These calculated values have been blurred a little, so none is exact

Task: estimate the approximate HSE06 result for the Ba_Hf substitutional defect directly beside Sc occupying one Hf site in monoclinic HfO2 (remark: the host may rearrange around Ba_Hf–Sc_Hf(-1)).
Answer: -1/-3 level relative to the VBM 1.89 eV